ML-r²SCAN+U predicts that MgCrP2O7 (space group #2) has a hole mass of 23 m_e.
ML-DFT (r2SCAN) gives AgP3Se6 (space group C2) a hole mass of 0.8 m_e.
ML-r²SCAN+rVV10 predicts that K3Na2Au5I30 (space group P-1) has a hole mass of 2.2 m_e.
ML-DFT (r2SCAN) gives Ca2O(SO4) (space group #14) a hole mass of 7 m_e.